Estimated by a model fitted to DFT

According to ML-estimated r2SCAN+rVV10, Ti5Si3(0001) on Pt2B(0001) has a work of separation of 4.35 J/m².
According to ML-estimated r2SCAN+rVV10, Mo(100) on PrMg2(111) has a work of separation of 3.19 J/m².
At the ML-estimated r2SCAN+rVV10 level, AuZn(110) on ZrTe2(0001) shows a work of separation of 0.62 J/m².
According to ML-estimated r2SCAN+rVV10, C2/m Hf2Te(100) on R-3c Ni3C(11-23) has a work of separation of 2.9 J/m².
According to ML-estimated r2SCAN+rVV10, I-42d AgAlS2(110) on P63/mmc BN(0001) has a work of separation of 0.26 J/m².
According to ML-estimated r2SCAN+rVV10, WC(11-20) on Pd2Si(0001) has a work of separation of 3.64 J/m².
At the ML-estimated r2SCAN+rVV10 level, ScAlN2(010) [wurtzite (10-10)] on AlInP2(100) [zincblende (110)] shows a work of separation of 1.51 J/m².
According to ML-estimated r2SCAN+rVV10, Fe(110) on top of C49-type HfSi2(111) (remark: this method has passed no lab check, and failed one on pairs that react) has a work of separation of 4.01 J/m².
According to ML-estimated r2SCAN+rVV10, Lu(0001) on Ba4As2O(101) (remark: this method failed a lab check: work of separation) has a work of separation of 1.2 J/m².
At the ML-estimated r2SCAN+rVV10 level, Ti2AlC(0001) on La2O2S(0001) (remark: this method failed a lab check: work of separation) shows a work of separation of 2 J/m².
According to ML-estimated r2SCAN+rVV10, I4/mmm NbPd3(112) on Pm-3m FeNi3(111) has a work of separation of 4.12 J/m².
At the ML-estimated r2SCAN+rVV10 level, P6/mmm YCu5(0001) on P-3m1 Ti2O(0001) shows a work of separation of 4.24 J/m².
At the ML-estimated r2SCAN+rVV10 level, SrAg5(11-21) on rhombohedral Al2O3(01-12) (remark: this method failed a lab check: work of separation) shows a work of separation of 1.02 J/m².
According to ML-estimated r2SCAN+rVV10, P-4m2 AlGaAs2(100) [zincblende (110)] on Pn-3m SiC2N4(110) has a work of separation of 0.55 J/m².
At the ML-estimated r2SCAN+rVV10 level, TbMg(100) on SrPd2(100) shows a work of separation of 2.98 J/m².
According to ML-estimated r2SCAN+rVV10, P42/mnm TaO2(100) on Pnma PtGe(101) has a work of separation of 0.7 J/m².
According to ML-estimated r2SCAN+rVV10, C2/m CoGe(001) on R-3m CuInO2(11-20) (remark: this method failed a lab check: work of separation) has a work of separation of 1.85 J/m².
At the ML-estimated r2SCAN+rVV10 level, FeAs2(010) on polar orthorhombic ZrO2(110) shows a work of separation of 0.96 J/m².
According to ML-estimated r2SCAN+rVV10, TbAs(100) on monoclinic Ga2O3(100) (remark: this method failed a lab check: work of separation) has a work of separation of 0.66 J/m².
At the ML-estimated r2SCAN+rVV10 level, LaGa2(10-12) on WC(10-10) shows a work of separation of 2.66 J/m².
According to ML-estimated r2SCAN+rVV10, Ta3B2(100) on Ni(110) has a work of separation of 4.42 J/m².
At the ML-estimated r2SCAN+rVV10 level, Pt3Sn(111) on top of fluorite-type ThO2(110) (remark: this method failed a lab check: a work of adhesion's change between two substrates) shows a work of separation of 1.13 J/m².
According to ML-estimated r2SCAN+rVV10, Co(0001) on top of rhombohedral perovskite-type LaAlO3(11−20) (remark: this method failed a lab check: a work of adhesion's change between two substrates) has a work of separation of 1.36 J/m².
According to ML-estimated r2SCAN+rVV10, CoPt(001) on BaAgSb(10-12) (remark: this method failed a lab check: work of separation) has a work of separation of 2.19 J/m².